ML-r2SCAN+rVV10 with HSE06 band edges predicts that InAs (110) [F-43m]/Li2S (111) [Fm-3m] has a valence offset (film less substrate) of 1.0 eV. ML-r2SCAN+rVV10 with HSE06 band edges gives LiF (100) [Fm-3m]/BaSnO3 (110) [Pm-3m] a valence offset (film less substrate) of -2.3 eV. ML-r2SCAN+rVV10 with HSE06 band edges gives LaYO3 (001) [Pnma]/Bi4O7 (010) [P-1] a valence offset (film less substrate) of -0.4 eV. ML-r2SCAN+rVV10 with HSE06 band edges predicts that XeIF7 (001) [I4/m]/PdF4 (010) [Fdd2] has a valence offset (film less substrate) of -0.2 eV. ML-r2SCAN+rVV10 with HSE06 band edges gives Fm-3m BaSe(100) on P42/mnm TiO2(110) a valence offset (film less substrate) of 2.4 eV. ML-r2SCAN+rVV10 with HSE06 band edges gives PbF2 (110) [Fm-3m]/SiO2 (10-11) [P3_221], fit 2 a valence offset (film less substrate) of 1.3 eV. ML-r2SCAN+rVV10 with HSE06 band edges gives MgSiN2 (120) [Pna2_1]/Ga2AsP (100) [P-4m2] [zincblende (110)] a valence offset (film less substrate) of -1.8 eV. ML-r2SCAN+rVV10 with HSE06 band edges gives ZnAl2S4 (110) [Fd-3m]/Rb2S (110) [Fm-3m] a valence offset (film less substrate) of -1.4 eV. ML-r2SCAN+rVV10 with HSE06 band edges gives CdSnP2 (101) [I-42d]/AlNbO4 (110) [C2/m], fit 2 a valence offset (film less substrate) of 3.1 eV. ML-r2SCAN+rVV10 with HSE06 band edges gives InI (010) [Cmcm]/PtAs2 (110) [Pa-3] a valence offset (film less substrate) of -0.1 eV. ML-r2SCAN+rVV10 with HSE06 band edges gives Ba4Sb2O (001) [I4/mmm]/LiCl (100) [Fm-3m] a valence offset (film less substrate) of 4.2 eV. ML-r2SCAN+rVV10 with HSE06 band edges predicts that SnO2 (110) [P4_2/mnm]/AgAlSe2 (101) [I-42d] has a valence offset (film less substrate) of -2.7 eV. ML-r2SCAN+rVV10 with HSE06 band edges gives CdBr2 (0001) [P6_3mc] [4H polytype]/BaNb2O6 (021) [C222_1] a valence offset (film less substrate) of -0.3 eV. ML-r2SCAN+rVV10 with HSE06 band edges gives Ba2HfS4 (001) [I4/mmm]/Ba2ZrO4 (001) [I4/mmm] a valence offset (film less substrate) of 1.0 eV. ML-r2SCAN+rVV10 with HSE06 band edges predicts that Si3Ge (210) [P-4m2] [diamond structure (310)]/RbLaS2 (10-14) [R-3m] has a valence offset (film less substrate) of 2.0 eV. ML-r2SCAN+rVV10 with HSE06 band edges predicts that Ba2In2O5 (100) [Ima2]/MoTe2 (0001) [P6_3/mmc], fit 2 has a valence offset (film less substrate) of -0.1 eV. ML-r2SCAN+rVV10 with HSE06 band edges gives BaZrO3 (100) [Pm-3m]/BaCeO3 (010) [Pnma] a valence offset (film less substrate) of -0.2 eV. ML-r2SCAN+rVV10 with HSE06 band edges predicts that P4/nmm BaHI(001) on Pnma SrGd2O4(001) (remark: 4f levels left out) has a valence offset (film less substrate) of 0.6 eV. ML-r2SCAN+rVV10 with HSE06 band edges gives GeAsSe (001) [Pnna]/Li3TaO4 (001) [C2/c] a valence offset (film less substrate) of 1.4 eV. ML-r2SCAN+rVV10 with HSE06 band edges gives Te (10-10) [P3_121]/LiI (100) [Fm-3m] a valence offset (film less substrate) of 1.6 eV. ML-r2SCAN+rVV10 with HSE06 band edges predicts that CsAgO (110) [I4/m]/CdSe (10-10) [P6_3mc] has a valence offset (film less substrate) of 0.1 eV. ML-r2SCAN+rVV10 with HSE06 band edges gives SrIn2P2 (0001) [P6_3/mmc]/Ca4Sb2O (001) [I4/mmm] a valence offset (film less substrate) of 0.6 eV. ML-r2SCAN+rVV10 with HSE06 band edges predicts that ScAl3C3 (0001) [P6_3/mmc]/BaWO4 (001) [I4_1/a] has a valence offset (film less substrate) of 5.6 eV. ML-r2SCAN+rVV10 with HSE06 band edges gives KI (100) [Fm-3m]/4H SiC (0001)A a valence offset (film less substrate) of -1.6 eV. ML-r2SCAN+rVV10 with HSE06 band edges gives Fm-3m Na2S(111) on P3221 SiO2(10-10) a valence offset (film less substrate) of 3.0 eV. ML-r2SCAN+rVV10 with HSE06 band edges predicts that Pm-3m SrTiO3(110) on F-43m ErAuSn(110) (remark: 4f levels left out) has a valence offset (film less substrate) of -3.4 eV. ML-r2SCAN+rVV10 with HSE06 band edges gives CaSe (100) [Fm-3m]/ScVO4 (101) [I4_1/amd] a valence offset (film less substrate) of 3.1 eV. ML-r2SCAN+rVV10 with HSE06 band edges predicts that NaBiO3 (0001) [R-3]/CaO2 (001) [I4/mmm] has a valence offset (film less substrate) of -1.0 eV. ML-r2SCAN+rVV10 with HSE06 band edges gives Fm-3m AgCl(110) on Pa-3 SrN2O6(110) a valence offset (film less substrate) of 2.9 eV. ML-r2SCAN+rVV10 with HSE06 band edges predicts that NaCl (100) [Fm-3m]/ScAlN2 (100) [Pmc2_1] [wurtzite (11-20)] has a valence offset (film less substrate) of -3.3 eV. ML-r2SCAN+rVV10 with HSE06 band edges gives Sc2Si2O7 (110) [C2/m]/CuInS2 (110) [I-42d] a valence offset (film less substrate) of -3.2 eV. ML-r2SCAN+rVV10 with HSE06 band edges gives PtS (100) [P4_2/mmc]/LaBO3 (100) [Pnma] a valence offset (film less substrate) of 2.8 eV.